ML-DD-RSH-CAM predicts that O vacancy in Zn3BeAl8O16 (P63mc) (remark: further charges may be stable) has a (-1/0) acceptor level below the conduction band of 0.75 eV.